| crystal | space group | case | method | remark | result |
|---|---|---|---|---|---|
| monoclinic intermetallic Ag2Sn7Pd12Au14 | P2_1/m | - | ML-r2SCAN | - | formation enthalpy -0.25 eV atom⁻¹ |
| orthorhombic intermetallic HfAl2(131) surface | Cmmm | - | ML-r2SCAN | - | energy of hydrogen adsorption with the regularized-restored SCAN (r²SCAN) functional -0.86 eV |
| a-SiBAlOxNy (Si:B:Al = 39:37:24, O:N = 95:5) | - | - | ML-r2SCAN+rVV10 | a learned potential made the glass | gravimetric density 2.22 g cm⁻³ |
| tetragonal Ba2BiRh3SrZn3 | P4/nmm | - | ML-r2SCAN | - | formation enthalpy -0.51 eV atom⁻¹ |
| a-Ge0.2As0.44Te0.08Se0.28 | - | - | ML-r2SCAN with HSE06's shift | a learned potential made the glass; this method failed a lab check | estimated E_Tauc 0.97 eV |
| orthorhombic silver antimony sulfide | Pnma | Sb/Ag site exchange, charge: 0 | ML-r2SCAN+rVV10 | - | formation energy of a pair of neighbouring anti-site defects 1.31 eV |
| GaSb(100)/PtZn interface | - | - | ML-r2SCAN with HSE06 band edges | this method failed a lab check | Schottky barrier to the conduction band 0.31 eV |
| tetragonal scandium bismuth carbide Sc4Bi2C | I4/mmm | - | ML-r2SCAN | - | K_0 77 GPa |
| orthorhombic intermetallic RbNaAgBi | Cmm2 | - | ML-r2SCAN | - | electron effective mass 0.194 m0 |
| monolayer InSe on PtTe | - | - | ML-r2SCAN+rVV10 with HSE06 band edges | this method failed a lab check | Schottky barrier to the conduction band 0.69 eV |
| orthorhombic CsS(010)/rhombohedral LaCuO2(01-12) | - | - | ML-r2SCAN+rVV10 with HSE06 band edges | - | valence band offset of CsS with respect to LaCuO2 0.71 eV |
| a-SiYTiOxNy (Si:Y:Ti = 59:29:12, O:N = 83:17) | - | - | ML-r2SCAN | a learned potential made the glass | estimated band gap including tail states 2.61 eV |